# Learned estimates of DFT results for known or invented materials (not first-principles results)

ML-r2SCAN, with HSE06's ε∞ gives cadmium metavanadate (CdV$_2$O$_6$) (P2$_1$/c) a static dielectric constant κ of 28.9. ML-r2SCAN and r2SCAN+rVV10 predicts that C$_8$H$_8$Cl$_2$O$_4$S (P-1) has a static dielectric constant κ of 3.96. ML-DFT (r2SCAN) predicts that HfZr2Si2Ge2PdS16 (I-4m2) has a static dielectric constant κ of 12.2. ML-hybrid DFT (HSE06) gives Al$_2$O$_{14}$Sn$_2$V$_3$ (Cc) a static dielectric constant κ of 12.9.